Neural-network predictions for known or invented materials (not simulated directly):

| Compound | Space group | Method | Volume [A^3/atom] |
|---|---|---|---|
| Sc₅PtAu₄ | P4/mmm | ML-r2SCAN meta-GGA | 19.0 |